Formula & Symmetry & Theory & r2SCAN band gap with spin-orbit coupling [eV] \\
\hline
orthorhombic VOF$_{3}$ & #63 & ML-r2SCAN+SOC & 2.92 \\
orthorhombic Cu$_{3}$CaO$_{2}$ & #23 & ML-r2SCAN+SOC & 0.40 \\
sodium rubidium aluminum chloride NaRbAl2Cl8 & R3m & ML-r2SCAN+SOC & 6.03 \\
orthorhombic PbBi$_{2}$Se$_{4}$ & #63 & ML-r2SCAN+SOC & 0.16 \\
rhombohedral As$_{2}$PH$_{9}$S$_{3}$ & #146 & ML-r2SCAN+SOC & 3.37 \\
tetragonal LiClO$_{2}$ & #138 & ML-r2SCAN+SOC & 3.07 \\
orthorhombic ordered CaTe$_{0.5}$S$_{0.5}$ & #26 & ML-r2SCAN+SOC & 2.14 \\
triclinic Zn$_{3}$MnLuCa$_{2}$As$_{5}$ & #2 & ML-r2SCAN+SOC & 0.57 \\
BaZrSiO5 & C2/c & ML-r2SCAN+SOC & 4.73 \\
monoclinic NbOIFCl & #5 & ML-r2SCAN+SOC & 1.52 \\
trigonal ordered Cs$_{1.5}$K$_{0.5}$ZnH$_{4}$ & #164 & ML-r2SCAN+SOC & 4.22 \\
cubic NpTaRb$_{2}$O$_{6}$ & #225 & ML-r2SCAN+SOC & 0.63 \\
K2Na2UTa2O10 & Cm & ML-r2SCAN+SOC & 1.84 \\
trigonal ZnNaYF$_{6}$ & #163 & ML-r2SCAN+SOC & 6.35 \\
InAlWO6 & P321, No. 150 & ML-r2SCAN+SOC & 3.21 \\
orthorhombic Al$_{3}$Te$_{3}$I & #62 & ML-r2SCAN+SOC & 2.03 \\
rhombohedral ordered Ba$_{0.8}$Sr$_{0.2}$S & #166 & ML-r2SCAN+SOC & 2.48 \\
monoclinic CeCa$_{4}$P$_{4}$ & #12 & ML-r2SCAN+SOC & 0.65 \\
monoclinic SrMgO$_{2}$ & #9 & ML-r2SCAN+SOC & 4.04 \\
orthorhombic AlOI & #29 & ML-r2SCAN+SOC & 2.99 \\
Ba3CaY4Ag4Se8S4 & P-1 & ML-r2SCAN+SOC & 1.69 \\
In5As3Se3 & Pmm2 & ML-r2SCAN+SOC & 0.43 \\
trigonal ZnI$_{2}$ & #156 & ML-r2SCAN+SOC & 2.50 \\
monoclinic ordered SiTe$_{1.5}$Se$_{0.5}$ & #8 & ML-r2SCAN+SOC & 0.83 \\
triclinic C$_{18}$H$_{12}$F$_{3}$AlO$_{3}$ & #2 & ML-r2SCAN+SOC & 2.77 \\
RbPu2GaH4Cl16 & Pc & ML-r2SCAN+SOC & 1.10 \\
Rb2KInBr6 & Fm-3m & ML-r2SCAN+SOC & 3.12 \\
tetragonal C$_{6}$H$_{12}$N$_{10}$O$_{3}$ & #111 & ML-r2SCAN+SOC & 4.71 \\
trigonal ordered Rb$_{0.5}$Na$_{0.5}$SnSb & #156 & ML-r2SCAN+SOC & 0.30 \\
rhombohedral Y$_{3}$LiCs$_{2}$F$_{12}$ & #166 & ML-r2SCAN+SOC & 7.62 \\
monoclinic AuAg$_{2}$CsSe$_{2}$ & #12 & ML-r2SCAN+SOC & 1.73 \\
K6CaCl8 & R-3 & ML-r2SCAN+SOC & 5.87 \\